Properties predicted by machine learning (not calculations)

amorphous Hf74La14Ba12 oxynitride with 8% N
functional: ML-r2SCAN+rVV10
remark: a learned potential made the glass
energy of formation: -3.54 eV atom⁻¹

Al2CS [Pna21, no. 33]
functional: ML-HSEsol
predicted energy band gap: 3.56 eV

MnB3O4(OH)3·H2O [P21/c, no. 14]
functional: ML-r²SCAN
effective mass of holes: 29.7 mₑ

amorphous SiO2/HfO2 with an oxide layer of 75% Be and 25% Ge
functional: ML-r²SCAN
remark: a learned potential made the glass; this method failed a lab check; the HfO2 is largely crystalline
V_th shift: 0.133 V